Values estimated by a neural network (not calculations).

Within ML-r2SCAN+rVV10 with HSE06 band edges, the fcc Cu(100)/Pr$_{2}$GeS$_{5}$(110) [C2/c] interface (remark: this method failed a lab check; 4f levels left out) is found to have a Schottky barrier height for electrons of 0.77 eV.
amorphous As$_{45}$Se$_{7}$Te$_{48}$ was studied in ML-r2SCAN+rVV10 (remark: a learned potential made the glass), where its volumetric mass density equals 5.27 g/cm3.
Within ML-r2SCAN+rVV10, the bcc Mo(110)/B2 TbMg(100) interface (remark: this method failed a lab check) is found to have a work per unit area to separate the interface into two free surfaces of 2.98 J/m2.
Within ML-DFT (r2SCAN), the (101) facet of InTaS$_{5}$ (P2$_{1}$/c, No. 14) is found to have an E$_{surf}$ of 0.13 J/m2.
Within ML-DFT (r2SCAN), FeNi on AlGaN2(0001) is found to have a specific interface energy γ$_{i}$ of 2.76 J/m2.
Within ML-HSE06 + spin-orbit coupling, Cd0.5625Mg0.4375Se0.75Te0.25/GaAs on GaSb(001) (remark: this method failed a lab check) is found to have a valence band offset ΔE$_{v}$ (positive if lower in GaAs) of -1.07 eV.
Within ML-hybrid DFT (HSE06), KNaAcNbO$_{5}$ (P4/nmm, No. 129) is found to have an estimated VBM–CBM gap of 4.89 eV.
amorphous As34Se18S48 was studied in ML-r2SCAN+D3 (remark: a learned potential made the glass), where its formation energy E$_{f}$ equals -0.03 eV atom⁻¹.